crystal	symmetry	method	remark	estimated E_gap [eV]
Dy2MgPt3Ga4	#115	ML-DFT (r2SCAN)	4f levels left out	0.00
Al18Re3B3MoC4	#36	ML-DFT-PBEsol	-	0.00